Nb2F13 [P-1] / ML-r²SCAN+rVV10 / me* 30 m_e
Rb₃La₃Ta₄NbReO₂₁ [#1], (102̄) surface / ML-r²SCAN / surface energy per unit area 0.78 J m⁻²
copper gallium oxide (CuGaO₂) [#166], N(O) defect / ML-r²SCAN with HSE06 band edges (remark: further charges may be stable) / transition level ε(-/0) measured from the VBM 0.52 eV
PdTe₂(0001) on top of CaSb₂O₆(101̄2) / ML-r²SCAN+rVV10 with HSE06 band edges (remark: this method failed a lab check) / n-type Schottky barrier 1.32 eV